Surrogate-model predictions

Sr(111) on LiNbO$_{3}$(11$\bar{2}$0) | estimated r²SCAN+rVV10 (remark: this method failed a lab check: a work of adhesion's change between two substrates) | work of separation: 1.51 J/m²